{"formula": "Na0.5Ag0.5NbO3–SrZrO3 heterointerface, (001) orientation, at the in-plane lattice constant of KTa0.5Nb0.5O3", "xc": "an ML model of a dielectric-dependent hybrid + spin-orbit coupling", "remark": "this method failed a lab check", "VBM of the first layer relative to the second layer [eV]": 1.1}
{"formula": "Tl2MgTeSeO8(0001) slab", "sg": "R3m", "case": "from the bulk band edges", "xc": "ML-r2SCAN+rVV10", "ionization potential (IP) [eV]": 6.1}
{"formula": "Zn2Ag2Ca(112) slab", "sg": "I4/mmm", "xc": "ML-r²SCAN", "work function [eV]": 3.8}
{"formula": "interface between K(110) and ZrSi(111)", "xc": "ML-r2SCAN+rVV10", "remark": "this method failed a lab check", "work of separation (WoS) [J/m²]": 0.9}